Machine-learning estimates for materials that may not exist (not first-principles results)

formula & functional & remark & zero-frequency dielectric constant \\
\hline
melt-quenched amorphous (HfO$_2$)$_{0.639}$(Nb$_2$O$_5$)$_{0.19}$(Al$_2$O$_3$)$_{0.17}$ & ML-DFT (r2SCAN) & a learned potential made the glass & 17.5 \\
melt-quenched amorphous Ge$_{19}$Te$_{34}$Se$_{18}$S$_{29}$ (at.%) & ML-DFT (r2SCAN) & a learned potential made the glass & 12.9 \\